Surrogate-model predictions

Formula	Functional	Work of separation [J/m²]
CaCN2 (01-12) (R-3m) deposited on GaP (100) (F-43m)	estimated r2SCAN+rVV10	0.77